{"compound": "CaAg₂S₂", "space_group": "P3̄m1, no. 164", "system": "vacant sulfur site (VS), in the growth that favours it most", "method": "ML-r²SCAN with HSE06 band edges", "remark": "further charges may be stable", "defect formation energy of the +2 charge state for E_F at the valence band edge [eV]": 0.51}
{"compound": "C₁₂H₁₃BrO₂", "space_group": "C2, no. 5", "system": "vacant bromine site (VBr), in the growth that favours it most", "method": "ML-r²SCAN with HSE06 band edges", "remark": "further charges may be stable", "defect formation energy of the +2 charge state for E_F at the valence band edge [eV]": 0.28}
{"compound": "RaLa₂Sc₂O₇", "space_group": "P4₂/mnm, no. 136", "system": "antisite lanthanum on the scandium sublattice (LaSc), in the growth that favours it most", "method": "ML-r²SCAN with HSE06 band edges", "remark": "further charges may be stable", "defect formation energy of the +2 charge state for E_F at the valence band edge [eV]": 0.65}
{"compound": "C₁₃H₉IN₂O₆", "space_group": "P1̄, no. 2", "system": "oxygen self-interstitial (Oᵢ), in the growth that favours it most", "method": "ML-r²SCAN with HSE06 band edges", "remark": "further charges may be stable", "defect formation energy of the +2 charge state for E_F at the valence band edge [eV]": 1.02}
{"compound": "LaSb₅O₁₂", "space_group": "R3̄m, no. 166", "system": "nitrogen-for-oxygen substitution (NO), in the growth that favours it most", "method": "ML-r²SCAN with HSE06 band edges", "remark": "further charges may be stable", "defect formation energy of the +2 charge state for E_F at the valence band edge [eV]": 1.95}
{"compound": "Ga₂TiO₅", "space_group": "Pnma, no. 62", "system": "antisite gallium on the titanium sublattice (GaTi), in the growth that favours it most", "method": "ML-r²SCAN with HSE06 band edges", "remark": "further charges may be stable", "defect formation energy of the +2 charge state for E_F at the valence band edge [eV]": 0.23}
{"compound": "VPO4·H2O", "space_group": "C2/c", "system": "P vacancy, in the growth that favours it most", "method": "ML-r²SCAN with HSE06 band edges", "remark": "further charges may be stable", "defect formation energy of the +2 charge state for E_F at the valence band edge [eV]": 3.45}
{"compound": "LiTaO₃", "space_group": "R3c, no. 161", "system": "titanium-for-tantalum substitution (TiTa), in the growth that favours it most", "method": "ML-r²SCAN with HSE06 band edges", "remark": "further charges may be stable", "defect formation energy of the +2 charge state for E_F at the valence band edge [eV]": -0.46}
{"compound": "ScTaO4", "space_group": "Pnc2", "system": "interstitial Ta, in the growth that favours it most", "method": "ML-r²SCAN with HSE06 band edges", "remark": "further charges may be stable", "defect formation energy of the +2 charge state for E_F at the valence band edge [eV]": -4.40}
{"compound": "MgTiO₃", "space_group": "R3c, no. 161", "system": "nitrogen-for-oxygen substitution (NO), in the growth that favours it most", "method": "ML-r²SCAN with HSE06 band edges", "remark": "further charges may be stable", "defect formation energy of the +2 charge state for E_F at the valence band edge [eV]": -1.07}
{"compound": "Ag₂BeGeS₄", "space_group": "I4̄, no. 82", "system": "vacant sulfur site (VS), in the growth that favours it most", "method": "ML-r²SCAN with HSE06 band edges", "remark": "further charges may be stable", "defect formation energy of the +2 charge state for E_F at the valence band edge [eV]": 0.41}
{"compound": "CaBi2HfO6", "space_group": "R3", "system": "Cr on Hf's site, in the growth that favours it most", "method": "ML-r²SCAN with HSE06 band edges", "remark": "further charges may be stable", "defect formation energy of the +2 charge state for E_F at the valence band edge [eV]": -1.90}
{"compound": "Al₂GeSe", "space_group": "I4̄2d, no. 122", "system": "magnesium-for-aluminum substitution (MgAl), in the growth that favours it most", "method": "ML-r²SCAN+rVV10 with HSE06 band edges", "remark": "further charges may be stable", "defect formation energy of the +2 charge state for E_F at the valence band edge [eV]": 1.56}
{"compound": "tetragonal BaSrAg₂S₂F₂", "space_group": "P4mm, no. 99", "system": "thulium at the silver position, under the most favorable growth conditions for the defect", "method": "ML-r²SCAN with HSE06 band edges", "remark": "further charges may be stable", "defect formation energy of the +2 charge state for E_F at the valence band edge [eV]": 0.40}
{"compound": "Sr₅Ga₆O₁₄", "space_group": "P2₁/c, no. 14", "system": "scandium-for-gallium substitution (ScGa), in the growth that favours it most", "method": "ML-r²SCAN with HSE06 band edges", "remark": "further charges may be stable", "defect formation energy of the +2 charge state for E_F at the valence band edge [eV]": -0.44}
{"compound": "Bi₂BAlO₆", "space_group": "P2₁/c, no. 14", "system": "vacant oxygen site (VO), in the growth that favours it most", "method": "ML-r²SCAN with HSE06 band edges", "remark": "further charges may be stable", "defect formation energy of the +2 charge state for E_F at the valence band edge [eV]": -2.62}
{"compound": "Li₁₀Mg₃Zn₇N₁₀", "space_group": "C222, no. 21", "system": "antisite zinc on the lithium sublattice (ZnLi), in the growth that favours it most", "method": "ML-r²SCAN with HSE06 band edges", "remark": "further charges may be stable", "defect formation energy of the +2 charge state for E_F at the valence band edge [eV]": -0.50}
{"compound": "BaTi4O9", "space_group": "Pmmn", "system": "K on Ba's site, in the growth that favours it most", "method": "ML-r²SCAN with HSE06 band edges", "remark": "further charges may be stable", "defect formation energy of the +2 charge state for E_F at the valence band edge [eV]": -0.78}
{"compound": "ZrSiO₄", "space_group": "I4₁/a, no. 88", "system": "oxygen self-interstitial (Oᵢ), in the growth that favours it most", "method": "ML-r²SCAN with HSE06 band edges", "remark": "further charges may be stable", "defect formation energy of the +2 charge state for E_F at the valence band edge [eV]": 2.13}
{"compound": "KY₂PaO₆", "space_group": "P3̄m1, no. 164", "system": "vacant oxygen site (VO), in the growth that favours it most", "method": "ML-r²SCAN with HSE06 band edges", "remark": "further charges may be stable", "defect formation energy of the +2 charge state for E_F at the valence band edge [eV]": -5.74}
{"compound": "Cu₄SnP₁₀", "space_group": "R3m, no. 160", "system": "sulfur-for-phosphorus substitution (SP), in the growth that favours it most", "method": "ML-r²SCAN with HSE06 band edges", "remark": "further charges may be stable", "defect formation energy of the +2 charge state for E_F at the valence band edge [eV]": 0.65}
{"compound": "Cu2ZnThSe4", "space_group": "Pmn21", "system": "Se vacancy, in the growth that favours it most", "method": "ML-r²SCAN with HSE06 band edges", "remark": "further charges may be stable", "defect formation energy of the +2 charge state for E_F at the valence band edge [eV]": 1.41}
{"compound": "Cu₂Ga₂SeS₃", "space_group": "C2, no. 5", "system": "nickel-for-copper substitution (NiCu), in the growth that favours it most", "method": "ML-r²SCAN with HSE06 band edges", "remark": "further charges may be stable", "defect formation energy of the +2 charge state for E_F at the valence band edge [eV]": 0.44}
{"compound": "ordered Mg₀.₇₅Zn₀.₂₅Te", "space_group": "P4̄3m, no. 215", "system": "vanadium-for-magnesium substitution, in the growth that favours it most", "method": "ML-r²SCAN+rVV10 with HSE06 band edges", "remark": "further charges may be stable", "defect formation energy of the +2 charge state for E_F at the valence band edge [eV]": 0.24}
{"compound": "zinc-blende AlSb", "system": "cerium-for-aluminum substitution (CeAl), in the growth that favours it most", "method": "ML-r²SCAN+rVV10 with HSE06 band edges", "remark": "further charges may be stable", "defect formation energy of the +2 charge state for E_F at the valence band edge [eV]": 2.69}
{"compound": "Al₃BO₆", "space_group": "Ia3̄, no. 206", "system": "vacant aluminum site (VAl), in the growth that favours it most", "method": "ML-r²SCAN with HSE06 band edges", "remark": "further charges may be stable", "defect formation energy of the +2 charge state for E_F at the valence band edge [eV]": 4.51}
{"compound": "ordered Cd₀.₇₅Zn₀.₂₅Te", "space_group": "P4̄3m, no. 215", "system": "cobalt-for-zinc substitution (CoZn), in the growth that favours it most", "method": "ML-r²SCAN+rVV10 with HSE06 band edges", "remark": "further charges may be stable", "defect formation energy of the +2 charge state for E_F at the valence band edge [eV]": 1.32}
{"compound": "Li₂GdSiO₃N", "space_group": "Cm, no. 8", "system": "carbon-for-silicon substitution (CSi), in the growth that favours it most", "method": "ML-r²SCAN with HSE06 band edges", "remark": "further charges may be stable", "defect formation energy of the +2 charge state for E_F at the valence band edge [eV]": 1.26}
{"compound": "AuZn₂AlSe₄", "space_group": "I4̄2m, no. 121", "system": "vacant selenium site (VSe), in the growth that favours it most", "method": "ML-r²SCAN with HSE06 band edges", "remark": "further charges may be stable", "defect formation energy of the +2 charge state for E_F at the valence band edge [eV]": 1.33}
{"compound": "Mg₄BeO₅", "space_group": "I4̄, no. 82", "system": "antisite magnesium on the oxygen sublattice (MgO), in the growth that favours it most", "method": "ML-r²SCAN with HSE06 band edges", "remark": "further charges may be stable", "defect formation energy of the +2 charge state for E_F at the valence band edge [eV]": -3.45}
{"compound": "ordered Ga₁.₇₅Al₀.₂₅Se₃", "space_group": "Pmn2₁, no. 31", "system": "vacant aluminum site (VAl), in the growth that favours it most", "method": "ML-r²SCAN with HSE06 band edges", "remark": "further charges may be stable", "defect formation energy of the +2 charge state for E_F at the valence band edge [eV]": 1.13}
{"compound": "BiInS₃", "space_group": "Pnma, no. 62", "system": "nitrogen-for-sulfur substitution (NS), in the growth that favours it most", "method": "ML-r²SCAN+rVV10 with HSE06 band edges", "remark": "further charges may be stable", "defect formation energy of the +2 charge state for E_F at the valence band edge [eV]": 1.40}